Q: What does ML-r2SCAN meta-GGA give for Ag₂CrO₄ (space group No. 187)?
A: The hole mass is 2.30 m_e.

Q: What does ML-r2SCAN+rVV10 give for Sr₄Ca₅GeI₁₄ (space group No. 144)?
A: The hole mass is 4.6 m_e.

Q: What does ML-r2SCAN+rVV10 give for SnAg2SiTe3S (space group P1)?
A: The hole mass is 0.55 m_e.

Task: estimate the ML-r2SCAN+rVV10 result for K5NaSnSb3Cl17 (space group P-3m1).
Answer: hole mass 1.46 m_e

Task: estimate the ML-r2SCAN+rVV10 result for P₂H₁₆Pd₂C₆SeBr₈ (space group No. 2).
Answer: hole mass 7.4 m_e

Q: What does ML-r2SCAN+rVV10 give for SrCa2Sn3N6 (space group P-3m1)?
A: The hole mass is 1.21 m_e.

Q: What does ML-r2SCAN+rVV10 give for SrCa₂Cl₆ (space group No. 33)?
A: The hole mass is 6.2 m_e.

Q: What does ML-r2SCAN, without spin-orbit coupling, averaged at 300 K, over all directions give for GeTaN3 (space group Pmn21)?
A: The mean hole mass is 1.31 mₑ.

Q: What does ML-r2SCAN meta-GGA give for Ca₃B₂N₄ (space group No. 71)?
A: The hole mass is 0.92 m_e.

Q: What does ML-r2SCAN meta-GGA give for AgCo2VSe4 (space group P-42m)?
A: The hole mass is 2.27 m_e.

Q: What does ML-r2SCAN meta-GGA give for Ca3In2Ga4Ge3N12 (space group P-1)?
A: The hole mass is 2.10 m_e.

Q: What does ML-r2SCAN meta-GGA give for Cs₁₀Cd₇InBr₆F₂₁ (space group No. 1)?
A: The hole mass is 4.0 m_e.